compound	symmetry	system	theory	remark	result
CdS	P6₃mc	Li_Cd, growth conditions giving the lowest defect formation energy	ML-r²SCAN+rVV10 with HSE06 band edges	further charges may be stable	defect formation energy E^f for a mid-gap Fermi level 0.38 eV
P₂S₃	P2₁/c	P_S, growth conditions giving the lowest defect formation energy	ML-r²SCAN+rVV10 with HSE06 band edges	further charges may be stable	defect formation energy E^f for a mid-gap Fermi level 1.39 eV
BaAl₂C₂	I4/mcm	V_Ba, growth conditions giving the lowest defect formation energy	ML-r²SCAN with HSE06 band edges	further charges may be stable	defect formation energy E^f for a mid-gap Fermi level 2.98 eV
AgBiMo4O14	I4	interstitial O	an ML model of the study of a defect (r²SCAN, against HSE06's band edges)	further charges may be stable	formation energy of the defect with the Fermi level at mid-gap, under growth conditions that favour it 1.55 eV
chalcopyrite MgGeAs₂	-	Co_Ge	an ML model of the study of a defect (r²SCAN, against HSE06's band edges)	further charges may be stable	formation energy of the defect with the Fermi level at mid-gap, under growth conditions that favour it 2.21 eV
CH₅NTeZn	Pbca	V_Zn, growth conditions giving the lowest defect formation energy	ML-r²SCAN with HSE06 band edges	further charges may be stable	defect formation energy E^f for a mid-gap Fermi level 1.18 eV
Y₂W₃O₁₂	Pbcn	Zn_Y, growth conditions giving the lowest defect formation energy	ML-r²SCAN with HSE06 band edges	further charges may be stable	defect formation energy E^f for a mid-gap Fermi level 1.20 eV
BGaO₃	P6₃/mmc	Ti_B, growth conditions giving the lowest defect formation energy	ML-r²SCAN with HSE06 band edges	further charges may be stable	defect formation energy E^f for a mid-gap Fermi level 1.19 eV
GaSbO₄	P4̄2₁m	Mg_Ga, growth conditions giving the lowest defect formation energy	ML-r²SCAN with HSE06 band edges	further charges may be stable	defect formation energy E^f for a mid-gap Fermi level 1.07 eV
Sr₅Ga₆O₁₄	P2₁/c	Mg_Ga	an ML model of the study of a defect (r²SCAN, against HSE06's band edges)	further charges may be stable	formation energy of the defect with the Fermi level at mid-gap, under growth conditions that favour it 0.51 eV
ordered Mg₀.₅Zn₀.₅Ti₄O₉	P4̄2m	Ti_Mg, growth conditions giving the lowest defect formation energy	ML-r²SCAN with HSE06 band edges	further charges may be stable	defect formation energy E^f for a mid-gap Fermi level -2.66 eV
MgTe2O5	Pbcn	Mg vacancy, in the growth that favours it most	ML-r²SCAN with HSE06 band edges	further charges may be stable	defect formation energy E^f for a mid-gap Fermi level 0.55 eV
BaAl4S7	Pmn21	Sn on Al's site, in the growth that favours it most	ML-r²SCAN with HSE06 band edges	further charges may be stable	defect formation energy E^f for a mid-gap Fermi level 0.91 eV
Mg4Se3S	P-43m	Se on S's site, in the growth that favours it most	ML-r²SCAN with HSE06 band edges	further charges may be stable	defect formation energy E^f for a mid-gap Fermi level -0.10 eV
BaSiO₃	R3̄m	P_O, growth conditions giving the lowest defect formation energy	ML-r²SCAN with HSE06 band edges	further charges may be stable	defect formation energy E^f for a mid-gap Fermi level 3.56 eV
LaGaO₃	R3̄c	Eu_Ga, growth conditions giving the lowest defect formation energy	ML-r²SCAN with HSE06 band edges	further charges may be stable	defect formation energy E^f for a mid-gap Fermi level 1.77 eV